SrIn$_2$BrF$_7$ (No. 160)
functional: ML-r²SCAN
conduction-band effective mass: 0.52 m0

Y$_2$V$_3$MoS$_7$O$_5$ (No. 227)
functional: ML-r²SCAN+U+rVV10
shear modulus: 50 GPa

glassy 45In$_2$O$_3$–31SnO$_2$–10.1Ga$_2$O$_3$–14SiO$_2$ (mol%)
functional: ML-r²SCAN+rVV10
remark: a learned potential made the glass
tensile modulus: 108 GPa

CsNaZnH4 (P21/m)
functional: ML-HSE
predicted E$_{gap}$: 4.91 eV

AlVO$_3$ (No. 11)
functional: ML-r²SCAN+U
effective mass (holes): 7.6 m0

amorphous Zr76Hf14La10 oxide
functional: ML-r²SCAN+rVV10
remark: a learned potential made the glass
per-atom formation energy: -3.70 eV/atom

Zr$_2$Pt$_2$ZnSi (No. 72)
functional: ML-r²SCAN
E$_{form}$: -0.97 eV/atom

ScZr$_2$PdBi$_2$ (No. 107)
functional: ML-r²SCAN
predicted E$_{gap}$: 0.00 eV